Estimated by a model fitted to DFT

Q: What does ML-predicted hybrid DFT (HSE06) give for the complex formed by substitutional silicon on the hafnium site and substitutional tungsten on the hafnium site in orthorhombic HfO2 [#29] (remark: shallow levels aren't counted)?
A: The trap depth Ec − Et (-4/-5) is 0.64 eV.